Estimated by a model fitted to DFT

We ran ML-estimated HSE06 on a complex of Ga substituting for Si and a N_i interstitial in silicon and found that its binding energy at E_F = mid-gap is 0.86 eV.

We ran surrogate HSE06 on Ag on Mo's site next to a vacancy of S in 2H-MoS2 (remark: shallow levels aren't counted) and found that its transition level above valence band (0/-1) is 0.4 eV.

When the +2 state of mobile interstitial Ta in WSe2 (P63/mmc) (bulk 2H) is calculated with ML-estimated r2SCAN, the rate-limiting migration barrier is 1.63 eV.

We ran ML-estimated HSE06 on Mo occupying one Ga site and Li at an interstitial site side by side in wurtzite GaN (P63mc) and found that its binding energy evaluated at the valence band's top is -1.35 eV.

We ran surrogate r2SCAN on interstitial Br diffusion in GeO2 (P42/mnm) (rutile, charge -1) and found that its migration energy is 0.55 eV.

We ran ML-estimated HSE06 on a single Al atom replacing Ge immediately neighbouring substitutional In on the Ge site in diamond-cubic Ge (Fd-3m) and found that its binding energy evaluated at the conduction band's bottom is -0.64 eV.

We ran estimated HSE06 on a nearest-neighbor pair of Sn in place of one W atom and Cl substituting for S in bulk 2H-WS2 and found that its binding energy (positive if they attract) (Cl_S(+1) + Sn_W(-1) → Cl_S–Sn_W(0)) is 0.92 eV.

When interstitial Ni with Ti at a site normally held by Mg as its nearest neighbour in rock-salt MgO is calculated with ML-predicted HSE06 (remark: shallow levels aren't counted), the (+1/0) level measured from the valence band maximum is 4.84 eV.

We ran surrogate r2SCAN on vacancy-mediated oxygen diffusion in TiN (Fm-3m) (rock-salt, on Ti's site, paired with a vacancy of Ti) and found that its migration energy is 3.35 eV.

We ran ML-predicted HSE06 on one Ca atom in place of a host Si atom directly beside S at a site normally held by O in alpha-quartz SiO2 (remark: shallow levels aren't counted) and found that its location of ε(+2/+1) above the valence band edge is 1.81 eV.

We ran estimated r2SCAN on Ru in interstitial configuration, q = +1 in GaSb (zinc-blende) and found that its kinetic barrier to long-range diffusion is 0.6 eV.

We ran ML-predicted HSE06 on a Cl atom occupying a Te site paired with Y at a Cd site in zinc-blende CdTe and found that its energy gain upon Cl_Te(+1) + Y_Cd(+1) + 2 e⁻ → Cl_Te–Y_Cd(0) is 0.24 eV.

When the Re_Si-Sb_Si pair in β-Si3N4 is calculated with ML-estimated HSE06 (remark: shallow levels aren't counted), the energy of the +1/0 transition above the valence band top is 3.24 eV.

When the nearest-neighbour pair of Sr substituting for La and one B atom in place of a host La atom in rhombohedral LaAlO3 is calculated with estimated HSE06, the Fermi-level-dependent binding energy at the conduction band's bottom is -0.17 eV.

We ran surrogate HSE on an oxygen antisite on the hafnium site complexed with a vanadium interstitial defect in o-hafnium dioxide (Pca21, No. 29) and found that its pair binding energy ((O_Hf–vanadium_i)′′′ formed from O_Hf′′′ + vanadium_i^{×}, isolated defects minus complex) is 3.26 eV.

When Be on Hf's site next to Ti on Hf's site in hafnon (HfSiO4) is calculated with ML-estimated HSE06, the energy gain upon Be_Hf(-2) + Ti_Hf(0) → Be_Hf–Ti_Hf(-2) is 0.28 eV.

We ran ML-predicted HSE06 on Sb atom at an interstitial site carrying total charge +1 in CaF2 (fluorite-type) and found that its hopping barrier for long-range diffusion is 1.14 eV.

When interstitial Cr next to interstitial Na in beta-Ga2O3 is calculated with ML-estimated HSE06, the binding energy evaluated at mid-gap is -0.55 eV.

We ran estimated HSE06 on a complex of a Be_i interstitial and interstitial carbon in zircon-type ZrSiO4 and found that its binding energy of the -2 complex is 1.22 eV.

When interstitial iron diffusion in BeO (P63mc) (wurtzite, charge +1) is calculated with ML-predicted r2SCAN, the migration enthalpy is 1 eV.

We ran ML-estimated HSE06 on a B_Si substitution beside Ag substituting for Si in 3C-SiC (remark: shallow levels aren't counted) and found that its ε(0/-1) − E_V is 0.79 eV.

We ran estimated HSE06 on the As_Al-Sn_Al pair in wurtzite AlN and found that its binding energy (positive if they attract) (As_Al(-2) + Sn_Al(-1) → As_Al–Sn_Al(-3)) is 0.27 eV.

We ran estimated r2SCAN on Ca_i(+2) in cubic BN and found that its migration barrier is 2.01 eV.

We ran ML-predicted HSE06 on the Cu_i defect and an interstitial C atom side by side in diamond and found that its association energy for C_i(-1) + Cu_i(0) → C_i–Cu_i(-1) is 4.52 eV.

When Be on Sn's site next to O on Sn's site in rutile SnO2 is calculated with surrogate HSE06, the binding energy evaluated at mid-gap is 1.78 eV.

When the Cr_i-Fe_i complex in cubic ZnS is calculated with ML-estimated HSE06, the complex binding energy for total charge +1 is 0.55 eV.

When the complex formed by substitutional F on the O site and the vanadium interstitial in anatase (TiO2) is calculated with ML-predicted HSE06 (remark: shallow levels aren't counted), the E(+2/+1) - E_VBM is 3.32 eV.

We ran ML-predicted r2SCAN on interstitial Co diffusion in Y2O3 (Ia-3) (bixbyite, charge 0) and found that its energy barrier for diffusion (excluding formation) is 0.79 eV.

We ran ML-HSE06 on Zr on Al's site next to interstitial H in θ-Al2O3 (remark: shallow levels aren't counted) and found that its energy of the +2/0 transition above the valence band top is 3.31 eV.

When substitutional Ti on the La site with C substituting for La as its nearest neighbour in hexagonal La2O3 (P-3m1) is calculated with estimated HSE06, the complex binding energy for total charge +5 is 0.36 eV.

When the first-neighbour pair formed by the Cu-on-Zn substitution and Ag at a site normally held by Zn in wurtzite ZnO (P63mc) is calculated with ML-predicted HSE06 (remark: shallow levels aren't counted), the 0/-1 thermodynamic level (from VBM) is 1.21 eV.

When a complex of a chromium interstitial and a lithium interstitial in cubic BAs is calculated with ML-predicted HSE06, the complex binding energy for total charge +2 is -0.18 eV.